Estimates, from a fitted model

For each compound: ML-estimated electron affinity [electronvolts]; ML-estimated H_V [GPa]; ML-estimated modulus of rigidity [GPa]; ML-estimated energy of formation [eV/atom]; ML-estimated point of fusion [K]
BaCu2GeTe4: 4.1 1.96 18.0 -0.60 1057
GeH5SN2Cl3: 3.4 0.81 7.1 -0.53 426
ordered Zn0.5Cd0.5Se2C2Li2: 2.9 2.37 12.9 -0.43 840
triberyllium diphosphide (Be3P2) (space group P42/nmc): 3.3 9.5 77 -0.49 1988
InH5CBr3N2: 3.5 0.91 6.0 -0.49 504
K4AuI7: 4.0 0.54 4.88 -1.12 669
Zn0.58C1.42N2: 2.2 3.45 13.0 0.20 630
CsIn: 1.4 0.71 6.5 -0.27 744
SrSi2S5: 2.6 2.62 18.8 -1.31 1183
NaHg2I5: 3.8 0.453 5.3 -0.58 498
rubidium trichlorostannate (RbSnCl3): 2.7 0.439 8.4 -1.59 546
CsCu: 1.7 0.62 4.05 0.10 566
Ba2SnS3: 1.9 1.95 21.8 -1.77 1430
GaC2H6TeCl3: 3.0 1.02 4.70 -0.38 374